Approximate values from a learned model for real and hypothetical materials (not calculations):

Ca2MgMoO6 (space group P21/c), (100) surface by ML-r²SCAN → ionization energy 6.25 eV
Cl2Li5N(01-12) surface (space group R-3m) by ML-r²SCAN → ionization energy 3.59 eV
ordered Cd0.5Mg0.5Se(114) surface (space group P-4m2) by ML-r²SCAN → ionization energy 6.22 eV
La2O4Si(10-3) surface (space group Pm) by ML-r²SCAN → ionization energy 3.46 eV
ordered Cs0.5Na0.5H(103) surface (space group P4/nmm) by ML-r²SCAN → ionization energy 3.63 eV
Li2PdP4O12 (space group P-1), (1-10) surface by ML-r²SCAN → ionization energy 6.81 eV
LaLuCo2O6 (space group Pm), (001) surface by ML-r²SCAN → ionization energy 4.54 eV
B4Ga2O9(10-1) surface (space group P-1) by ML-r²SCAN → ionization energy 7.55 eV
Ag2NiS4V(001) surface (space group P-42m) by ML-r²SCAN+rVV10 → ionization energy 4.51 eV
CaAg2GeSe4 (space group Pmn21), (110) surface by ML-r²SCAN → ionization energy 5.45 eV
KNaSr2Ti2Ta2N8 (space group P4mm), (110) surface by ML-r²SCAN+rVV10 → ionization energy 4.15 eV
AuGdI2(100) surface (space group C2/m) by ML-r²SCAN+rVV10 → ionization energy 5.56 eV
ordered CuGa0.5Al0.5S2(102) surface (space group I-42m) by ML-r²SCAN+D4 → ionization energy 5.40 eV
GeRb2Se3(20-1) surface (space group C2/m) by ML-r²SCAN+rVV10 → ionization energy 4.51 eV
ZrMnO4 (space group P-1), (1-20) surface by ML-r²SCAN → ionization energy 6.64 eV
As2MgO4(110) surface (space group P42/mbc) by ML-r²SCAN+U → ionization energy 6.39 eV
InSScSe(11-20) surface (space group R3m) by ML-r²SCAN → ionization energy 4.67 eV
HgO6Sc2Si(1-10) surface (space group P-1) by ML-r²SCAN+rVV10 → ionization energy 6.83 eV
AgAlBe3O5(11-20) surface (space group R3m) by ML-GGA-PBEsol → ionization energy 5.28 eV
Cs2Zn3O4 (space group Ibam), (001) surface by ML-r²SCAN → ionization energy 1.68 eV
Bi2Te2S (space group R-3m), (11-20) surface by ML-r²SCAN → ionization energy 5.09 eV
LiAgTiF6 (space group P321), (0001) surface by ML-r²SCAN → ionization energy 6.65 eV
Fe3Mo2O12(100) surface (space group Pbcn) by ML-r²SCAN → ionization energy 7.43 eV
GeI2Sc2(0001) surface (space group R-3m) by ML-r²SCAN+rVV10 → ionization energy 4.60 eV
Nd2O9W2(100) surface (space group P-1) by ML-r²SCAN (remark: 4f levels left out) → ionization energy 6.93 eV
O32PdSn8Zn15(001) surface (space group P-1) by ML-r²SCAN+rVV10 → ionization energy 5.29 eV
Ac2BiHO(110) surface (space group Fm-3m) by ML-r²SCAN → ionization energy 2.95 eV
GeO5Ti2(010) surface (space group Cmcm) by ML-r²SCAN+U+rVV10 → ionization energy 6.23 eV
AsCuPtS3 (space group P212121), (101) surface by ML-r²SCAN+rVV10 → ionization energy 5.33 eV
KN9Na2Ti6(0001) surface (space group P-31m) by ML-GGA-PBEsol → ionization energy 1.27 eV
Ba2CeLi2O5(100) surface (space group C2/m) by ML-r²SCAN → ionization energy 3.76 eV
GaNO2Zn2(100) surface (space group Cmc21) by ML-r²SCAN+rVV10 → ionization energy 5.87 eV